Estimates, from a fitted model

# ML-estimated Poisson's ratio ν; ML-estimated melting temperature [kelvin]; ML-estimated volume per atom [Å³]; ML-estimated maximum zone-centre phonon frequency [cm⁻¹]
Ti3Zr2Ge3N2 (Fm-3m) 0.24 2143 14.42 515
Ba2CaAlSi2 0.23 1357 29.8 350
Nb0.3Ta0.7C0.91 0.23 3819 11.09 630
Hf3Nb5 0.40 2123 19.56 210
YbNbV 0.33 1393 20.3 267
CsZrN5H 0.31 946 16.49 2715
BaTa2O6 (P-31m) 0.29 2015 14.55 846
HoAg2B2 (Cmmm) 0.30 1566 14.57 769
K3OsBr7 0.30 711 31.9 245